Ba7TeP4 (space group P63/mcm) | ML-r2SCAN+rVV10 | effective mass of electrons: 0.6 m_e
1L-WSe2/TaSe2 | ML-r2SCAN+rVV10 | unrelaxed interfacial cleavage energy: 0.3 J/m^2
Sr0.5Pb0.5TiO3/BaZr0.5Sn0.5O3 on GdScO3(001) | an ML model of a dielectric-dependent hybrid with spin–orbit coupling (remark: this method failed a lab check) | conduction band offset Ec(second layer) − Ec(first layer): 2.6 eV
SiBCN (space group P-1) | ML-DFT-r2SCAN | r2SCAN-BTE orientationally averaged lattice thermal conductivity at 300 K in the isotopically pure limit: 177 W/(m·K)
BP(110) with a Pd(001) overlayer | ML-r2SCAN+rVV10 with HSE06 band edges | electron barrier height: 1.5 eV
PtZr2Ca3F18 (space group Cmcm) | ML-DFT-r2SCAN (remark: without LO-TO splitting) | maximum zone-center phonon frequency (no LO-TO splitting): 659 cm-1
Si3Sn2W4O18 (space group P21/c) | ML-DFT-r2SCAN | shear modulus G: 51 GPa
1L-WSi2N4/Au(111) | ML-r2SCAN+rVV10 | unrelaxed interfacial cleavage energy: 0.5 J/m^2
LaCu2 on InAlP2(001) | ML-DFT-r2SCAN | interface energy: -1.4 J/m^2
CuBe2AlS4 (space group Pmn21), temperature: 300 | ML-DFT-r2SCAN | r2SCAN-BTE orientationally averaged lattice thermal conductivity at 300 K in the isotopically pure limit: 15 W/(m·K)
Nb3Sc6Ba2N6 (space group P63/mmc) | ML-r2SCAN+rVV10 | estimated bandgap energy: 0.0 eV
Al24SnTi4TcO48 (space group C2/m) | ML-DFT-r2SCAN | bulk modulus: 196 GPa
Pt3CoIn16 (space group P1) | ML-DFT-r2SCAN | shear modulus G: 24 GPa
Mg3BeAl4Si4C9 (space group Cmcm) | ML-DFT-r2SCAN | estimated bandgap energy: 2.2 eV
Ba2MgWO6(110)/KI(110) | ML-r2SCAN+rVV10 with HSE06 band edges | valence band offset Ev(film) − Ev(substrate): -0.6 eV
a-Ag10Se63S27 (at.%) | ML-r2SCAN with HSE06's shift (remark: a learned potential made the glass; this method failed a lab check) | estimated optical band gap Eg from the Tauc plot: 1.0 eV